Estimates, from a fitted model

Columns: ML-estimated static dielectric constant; ML-estimated volume per atom [Å³]; ML-estimated band gap [eV]; ML-estimated melting temperature [K]; ML-estimated formation enthalpy [eV/atom]
Co0.6Zn2.4O4: 11.8 10.76 2.0 1346 -1.52
orthorhombic DyNdO3 (Pnma): 23.2 14.66 5.2 2463 -3.81
Cd3(SCl)2: 11.5 23.8 2.9 1057 -0.99
LaTe3Yb: 19.9 32.7 0.74 1601 -1.63
CdClHS: 9.8 19.81 3.7 717 -0.77
monoclinic GaLiO8Se2 (P2_1/c): 7.7 12.40 4.7 843 -1.30
O9Te3Tl2: 24.3 14.68 2.3 1101 -1.11
PbZr0.1Ti0.9O3: 117 12.99 3.7 1390 -2.54